Surrogate-model predictions

ML-predicted r2SCAN+rVV10 predicts that the yttrium (0001)/baddeleyite-type zirconia (001) interface (remark: this method failed a lab check: a work of adhesion's change between two substrates) has a work of separation of 2.4 J/m².
ML-predicted r2SCAN+rVV10 predicts that the titanium nitride (100)/HoHg (110) interface has a work of separation of 1.82 J/m².
ML-predicted r2SCAN+rVV10 gives the Bi2GeTe4 (0001)/sodium nitrate (0001) interface a work of separation of 0.16 J/m².
ML-predicted r2SCAN+rVV10 gives the copper gallium oxide (01-12)/YCuO2 (11-22) interface a work of separation of 1.2 J/m².
ML-predicted r2SCAN+rVV10 gives the silver aluminum telluride (101)/bismuth triiodide (01-12) interface a work of separation of 0.42 J/m².
ML-predicted r2SCAN+rVV10 predicts that the nickel (001)/molybdenum dioxide (100) interface (remark: this method has passed no lab check, and failed one on pairs that react) has a work of separation of 2.3 J/m².
ML-predicted r2SCAN+rVV10 predicts that the zinc aluminate (110)/cubic cadmium sulfide (110) interface has a work of separation of 1.08 J/m².
ML-predicted r2SCAN+rVV10 gives the erbium oxyselenide (0001)/indium fluoride (0001) interface a work of separation of 1.05 J/m².
ML-predicted r2SCAN+rVV10 predicts that the ytterbium (100)/Pm (0001) interface has a work of separation of 1.72 J/m².
ML-predicted r2SCAN+rVV10 predicts that P63/mmc Ru(10-10) on Pm-3m LaPd3(100) has a work of separation of 3.71 J/m².
ML-predicted r2SCAN+rVV10 predicts that the zirconium monotelluride (10-10)/NbIr (110) interface has a work of separation of 2.2 J/m².
ML-predicted r2SCAN+rVV10 gives the Co2MnGe (110)/hexagonal silicon nitride (10-10) interface (remark: this method failed a lab check: work of separation) a work of separation of 2.55 J/m².